Surrogate-model predictions

crystal	functional	ideal work of separation [J/m^2]
Cmcm FeAl6(100) on Im-3m Ra(110)	surrogate r2SCAN+rVV10	1.55
Pm-3m ScPd3(100) on Cmmm BiTi8O7(010)	surrogate r2SCAN+rVV10	2.62